Surrogate-model predictions

1. SiC (P6$_3$mc, no. 186), migration of the W interstitial, 4H, singly positive: ML-estimated HSE06 migration barrier 2.78 eV
2. GaN (P6$_3$mc, no. 186), migration of the Co interstitial, wurtzite, triply positive: ML-r2SCAN migration barrier 1.99 eV
3. In2O3 (Ia-3), Pd migration by the interstitial mechanism, bixbyite, charge +4: ML-predicted r2SCAN migration barrier 1.75 eV
4. YF$_3$ (Pnma, no. 62), migration of the Re interstitial, orthorhombic, triply positive: ML-HSE06 migration barrier 2.13 eV
5. InGaAs2 (P-4m2), Hf migration by the interstitial mechanism, ordered zinc-blende, charge +4: estimated r2SCAN migration barrier 1.72 eV
6. Y3Al5O12 (Ia-3d), B migration by the interstitial mechanism, garnet, charge -1: ML-estimated r2SCAN migration barrier 1.33 eV
7. CdTe (F$\bar{4}$3m, no. 216), migration of the Co interstitial, zinc-blende, doubly positive: surrogate r2SCAN migration barrier 0.48 eV
8. Y$_2$O$_3$ (Ia$\bar{3}$, no. 206), V$_\text{Y}$-mediated W$_\text{Y}$ diffusion, bixbyite, net charge 0: ML-estimated r2SCAN migration barrier 3.41 eV
9. SiGe (F-43m), Ru migration by the interstitial mechanism, ordered zinc-blende, charge +2: estimated HSE06 migration barrier 1.34 eV
10. ZnSe (F$\bar{4}$3m, no. 216), migration of the W interstitial, zinc-blende, singly positive: ML-HSE06 migration barrier 1.03 eV
11. ZnS (F$\bar{4}$3m, no. 216), V$_\text{Zn}$-mediated Ta$_\text{Zn}$ diffusion, zinc-blende, singly negative: ML-HSE06 migration barrier 1.76 eV
12. AlN (P6$_3$mc, no. 186), migration of the Ni interstitial, wurtzite, singly positive: surrogate r2SCAN migration barrier 0.98 eV
13. Ga$_2$O$_3$ (C2/m, no. 12), V$_\text{O}$-mediated I$_\text{O}$ diffusion, β-phase, singly positive: estimated HSE06 migration barrier 3.85 eV
14. ZrO$_2$ (P2$_1$/c, no. 14), migration of the vanadium interstitial, monoclinic, triply positive: estimated HSE06 migration barrier 2.34 eV
15. SrTiO$_3$ (I4/mcm, no. 140), migration of the I interstitial, tetragonal, triply positive: ML-estimated r2SCAN migration barrier 1.5 eV
16. GeO2 (P3121), P migration by the interstitial mechanism, α-quartz, charge +1: ML-predicted r2SCAN migration barrier 1.36 eV
17. TiO$_2$ (I4$_1$/amd, no. 141), V$_\text{Ti}$-mediated Lu$_\text{Ti}$ diffusion, anatase, net charge -5: ML-r2SCAN migration barrier 2.36 eV
18. Ge (Fd$\bar{3}$m, no. 227), migration of the Mg interstitial, diamond-cubic, net charge 0: surrogate r2SCAN migration barrier 1.14 eV
19. Si (Fd$\bar{3}$m, no. 227), migration of the La interstitial, diamond-cubic, singly positive: estimated r2SCAN migration barrier 1.42 eV
20. CaF2 (Fm-3m), Hf migration by the vacancy mechanism, fluorite-type, on Ca's site, paired with a vacancy of Ca, charge 0: ML-estimated r2SCAN migration barrier 2.86 eV
21. C (Fd$\bar{3}$m, no. 227), V$_\text{C}$-mediated Zr$_\text{C}$ diffusion, diamond-cubic, singly negative: ML-predicted r2SCAN migration barrier 8.95 eV
22. GaP (F-43m), As migration by the vacancy mechanism, zinc-blende, on P's site, paired with a vacancy of P, charge +1: ML-estimated HSE06 migration barrier 2.86 eV
23. Si$_3$N$_4$ (P6$_3$/m, no. 176), migration of the O interstitial, β-phase, doubly positive: estimated HSE06 migration barrier 1.53 eV
24. Sc2O3 (Ia-3), Pd migration by the interstitial mechanism, bixbyite, charge +2: ML-estimated r2SCAN migration barrier 1.78 eV
25. TiC (Fm$\bar{3}$m, no. 225), V$_\text{Ti}$-mediated Nb$_\text{Ti}$ diffusion, rock-salt: surrogate r2SCAN migration barrier 5.4 eV
26. HfO$_2$ (Pca2$_1$, no. 29), V$_\text{O}$-mediated N$_\text{O}$ diffusion, polar orthorhombic, singly negative: ML-estimated r2SCAN migration barrier 2.75 eV
27. Al$_2$O$_3$ (C2/m, no. 12), migration of the Cd interstitial, θ-phase, net charge 0: ML-predicted r2SCAN migration barrier 0.49 eV
28. AlAs (F$\bar{4}$3m, no. 216), migration of the Zn interstitial, zinc-blende, net charge 0: surrogate r2SCAN migration barrier 0.77 eV
29. BeO (P6$_3$mc, no. 186), migration of the Pd interstitial, wurtzite, net charge 0: estimated r2SCAN migration barrier 0.62 eV
30. SiO2 (P3221), C migration by the interstitial mechanism, α-quartz, charge -2: estimated r2SCAN migration barrier 1.98 eV
31. GaSb (F$\bar{4}$3m, no. 216), migration of the I interstitial, zinc-blende, singly positive: ML-predicted r2SCAN migration barrier 1.15 eV
32. BAs (F$\bar{4}$3m, no. 216), migration of the La interstitial, zinc-blende, singly positive: ML-estimated r2SCAN migration barrier 2.15 eV